tetragonal GaIn3Sb4 (space group I-42m, #121) by ML-r²SCAN -> electronic permittivity by r2SCAN 15.5
orthorhombic HfSn7O16 (space group Immm, #71) by ML-r²SCAN -> hole mass 1.66 m_e
hexagonal TlReAgBiO8 (space group P63mc, #186), temperature: 300 by ML-r²SCAN -> mean lattice thermal conductivity with one isotope of each element at 300 K by the Boltzmann equation in r2SCAN 0.95 W/(m K)
monoclinic HgGa2Cl8 (space group C2/m, #12) by ML-r²SCAN+rVV10 -> mean electron mass 0.79 m_e
orthorhombic WNi6Sb (space group Pmm2, #25) by ML-r²SCAN -> plasma frequency 3.16 eV
rhombohedral NbSi2N4 (space group R3m, #160) by ML-r²SCAN -> bulk modulus 107 GPa
HfAlON glass (22.2 at.% Hf, 17.4 at.% Al, 40.5 at.% O and 19.9 at.% N) by ML-r²SCAN (remark: a learned potential made the glass) -> static dielectric constant 17.0
Pb in Pt at 550 K by ML-r²SCAN -> free energy of segregation to grain boundaries -0.59 eV
monoclinic Sb2N3Cl (space group C2/m, #12), (3 1 -1) surface by ML-r²SCAN -> ionization energy 5.96 eV
monoclinic PdAg2Sn4 (space group C2/m, #12) by ML-r²SCAN+rVV10 -> bulk modulus 79 GPa
monoclinic GeSnS3 (space group P21/c, #14) by ML-HSE -> electronic permittivity 6.83
ZnS (space group Fm-3m), Cl on S's site by ML-HSE (remark: further charges may be stable) -> transition level above valence band (+1/0) 1.52 eV